ML-r2SCAN+rVV10 and r2SCAN gives ZnIn2Te4 (I-4) an averaged LO-phonon energy E$_{LO}$ of 20.5 meV. ML-DFT (r2SCAN) predicts that Cu$_{2}$Mo$_{3}$Zr (P4mm) has a ρ$_{0λ}$ product of 14.1 ×10⁻¹⁶ Ω m². ML-DFT (r2SCAN) predicts that VNiZn (Imm2) has a L* value of 80.5. ML-r2SCAN+U gives NiCoGe$_{2}$O$_{6}$ (P4$_{2}$/m) (at 300 K) a κ$_{ph}$ with boundary scattering for 100 nm grains of 7.1 W/mK. ML-DFT (r2SCAN) gives CaMn9Zn4In4Ni12 (C2/m) a reflectivity for light of wavelength 550 nm of 52.8 %. ML-r2SCAN+rVV10 predicts that Ba4HfTe2Br3 (P4mm) has a mass density of 5.54 g/cm³. ML-r2SCAN + SOC gives Sr9Ca3GaSb3P6 (Cmce) a conduction band spin-splitting energy of 0.0 meV. ML-r2SCAN + SOC gives RbNaSr2Ga6Cl24 (P-1) a linear spin-splitting coefficient of the conduction band of 0.0000 eV Å.